Estimated by a model fitted to DFT

{"compound": "HfSiO4", "system": "Ge interstitial carrying total charge -2, zircon-type", "method": "surrogate r2SCAN", "activation energy for migration [eV]": 0.81}
{"compound": "wurtzite ZnO", "system": "interstitial Mn atom, q = +1", "method": "ML-estimated r2SCAN", "migration barrier [eV]": 0.72}
{"compound": "Cu2O", "system": "interstitial W in the +2 charge state, cuprite", "method": "estimated r2SCAN", "migration barrier [eV]": 1.05}
{"compound": "zinc-blende ZnTe", "system": "Sb atom at an interstitial site [+1]", "method": "surrogate HSE06", "rate-limiting migration barrier [eV]": 0.72}
{"compound": "3C-SiC", "system": "In on Si moving with a neighbouring V_Si with charge +1", "method": "ML-predicted HSE06", "migration energy [eV]": 7.36}
{"compound": "rhombohedral LAO", "system": "interstitial vanadium diffusion, q=+2", "method": "estimated r²SCAN", "migration barrier [eV]": 1.95}
{"compound": "AlN", "space_group": "P63mc", "system": "C_i(+4), wurtzite", "method": "estimated HSE06", "kinetic barrier to long-range diffusion [eV]": 2.04}
{"compound": "C", "space_group": "Fd-3m", "system": "Zn_int in the 0 charge state, diamond-cubic", "method": "surrogate r2SCAN", "migration enthalpy [eV]": 2.4}
{"compound": "GaN", "space_group": "P63mc", "system": "Mo_int in charge state +4, wurtzite", "method": "ML-estimated r2SCAN", "migration enthalpy [eV]": 1.77}
{"compound": "α-quartz SiO2", "system": "As_O + V_O complex with charge +1", "method": "ML-estimated r2SCAN", "activation energy for migration [eV]": 3.98}
{"compound": "Si", "space_group": "Fd-3m", "system": "Pt on the Si site paired with a Si vacancy [0], diamond-cubic", "method": "surrogate r2SCAN", "diffusion barrier [eV]": 1.39}
{"compound": "Si3N4", "space_group": "P63/m", "system": "-1 state of Sb on interstitial sites, β-phase", "method": "ML-predicted r2SCAN", "migration barrier [eV]": 0.35}
{"compound": "TiC", "space_group": "Fm-3m", "system": "W_C bound to a nearest-neighbour C vacancy, rock-salt", "method": "ML-predicted r2SCAN", "migration enthalpy [eV]": 4.56}
{"compound": "CoSi2", "space_group": "Fm-3m", "system": "Na substituting Si and migrating via a Si vacancy, fluorite-type", "method": "surrogate r2SCAN", "long-range migration barrier [eV]": 2.14}
{"compound": "Ge", "system": "Mn(i) with charge +1, diamond-cubic", "method": "surrogate r2SCAN", "migration energy [eV]": 0.34}
{"compound": "BeO", "system": "C_Be-V_Be pair carrying total charge -2, wurtzite", "method": "ML-r2SCAN", "migration enthalpy [eV]": 2.24}